{"compound": "CoSn2(101) [I4/mcm]/Ca2GeO4(101) [Pnma] stack", "method": "ML-r²SCAN+rVV10 with HSE06 band edges", "remark": "this method failed a lab check", "electron injection barrier [eV]": 1.88}
{"compound": "Ba7NiBi2O2", "space_group": "I4/mmm", "method": "ML-HSE", "predicted energy band gap [eV]": 0.00}
{"compound": "CsNdCr2O8", "space_group": "C2/m", "method": "ML-HSE", "remark": "4f levels left out", "predicted energy band gap [eV]": 3.99}
{"compound": "LaGaO3", "space_group": "Pnma", "system": "O migration by the vacancy mechanism, charge: -2, path: the easiest", "method": "ML-r²SCAN on a learned potential's paths", "migration barrier E_m [eV]": 0.36}
{"compound": "Pt2Ge/Cd2SeTe(110)", "method": "ML-r²SCAN", "interfacial energy σ [J m-2]": 0.71}
{"compound": "amorphous As–Se (17 at.% As and 83 at.% Se)", "method": "ML-r²SCAN+D3", "remark": "a learned potential made the glass", "formation energy per atom [eV atom⁻¹]": 0.05}
{"compound": "KHSO5·H2O", "space_group": "C2/c", "method": "ML-r²SCAN+rVV10", "electron effective mass [mₑ]": 0.56}
{"compound": "ordered Cd0.5Zn0.5O", "space_group": "Pna21", "system": "Li(Cd)", "method": "ML-r²SCAN with HSE06 band edges", "remark": "further charges may be stable", "E(0/-1) - E_VBM [eV]": 0.24}
{"compound": "ThS2(001) [Pnma] on AlAs(111)A [F-43m], lattice match 2", "method": "ML-r²SCAN+rVV10", "remark": "this method failed a lab check", "work of separation [J m-2]": 1.23}
{"compound": "K2Th2SnTe6", "space_group": "C2/m", "method": "ML-r²SCAN", "remark": "without LO-TO splitting", "maximum zone-center phonon frequency (no LO-TO splitting) [1/cm]": 148}
{"compound": "Sc3PbC", "space_group": "Pm-3m", "system": "(110) surface plane", "method": "ML-RPBE", "ΔE_O (RPBE) [eV]": -2.91}
{"compound": "In9Si3Se8S4", "space_group": "R3", "method": "ML-r²SCAN+rVV10", "electron effective mass [mₑ]": 0.82}
{"compound": "crystalline Al3W/a-Al2O3 stack, with 2 interfacial O atoms per nm²", "method": "ML-r²SCAN", "remark": "a learned potential made the glass", "ideal work of separation with unrelaxed surfaces [J m-2]": 1.94}
{"compound": "K2ZnAs(SH)S3", "space_group": "P-1", "system": "(010) surface, from the bulk band edges", "method": "ML-r²SCAN+rVV10", "E_vac − E_VBM [eV]": 4.76}
{"compound": "LiNH2", "space_group": "I-4", "method": "ML-r²SCAN", "ε_inf": 2.51}
{"compound": "Pd2GeP3", "space_group": "P-4m2", "method": "ML-r²SCAN, quasi-harmonic to first order", "α_V/3 at 300 K (r2SCAN) [10⁻⁶/K]": 8.0}
{"compound": "ordered Sn0.75Ge0.25O2", "space_group": "Immm", "system": "S(i)", "method": "an ML model of the study of a defect (r²SCAN, against HSE06's band edges)", "remark": "further charges may be stable", "E_form (mid-gap Fermi level, growth conditions favoring the defect) [eV]": 1.98}
{"compound": "Mg6OsTe2", "space_group": "P-62m", "method": "ML-GGA-PBEsol", "B_0 [GPa]": 51.3}
{"compound": "Ru2Ta3O10", "space_group": "P42/mnm", "system": "neutral V(O), oxygen-rich environment", "method": "ML-r²SCAN", "E_form [eV]": 4.71}
{"compound": "NbO on InP(001)", "method": "ML-r²SCAN", "interfacial energy σ [J m-2]": -0.39}
{"compound": "Ti7B12", "space_group": "Immm", "method": "ML-r²SCAN", "B_0 [GPa]": 254}
{"compound": "InAs/HgxZn1−xS (x = 0.5625) heterostructure, pseudomorphic on GaSb(001)", "method": "ML-HSE06 + spin-orbit coupling", "remark": "this method failed a lab check", "conduction band step from the first layer to the second layer [eV]": -0.01}
{"compound": "InP", "space_group": "P63mc", "system": "Si on P's site", "method": "ML-r²SCAN+rVV10 with HSE06 band edges", "remark": "further charges may be stable", "E(0/-1) - E_VBM [eV]": 0.12}
{"compound": "Bi7Cu16CrSe32", "space_group": "C2", "method": "ML-r²SCAN+U", "B_0 [GPa]": 46.3}